Formula	Theory	Remark	Estimated gap with tail states [eV]
Ge-Mg-O-N glass (cation ratio Ge:Mg = 79:21, N/(N+O) = 0.24)	ML-HSE06	a learned potential made the glass	3.6